Estimates for ideal, clean interfaces

[ML-r2SCAN+rVV10] P4/mmm CuAu(110) on I-42d CuInSe2(101) (remark: this method failed a lab check: work of separation): work of separation = 1.2 J/m²
[ML-r2SCAN+rVV10] LuNiSb(110)/TlBr(110): work of separation = 1.2 J/m²